Using B₄GeLi₂O₉ [P2₁]? Its ML-estimated band gap E_g is 5.9 eV.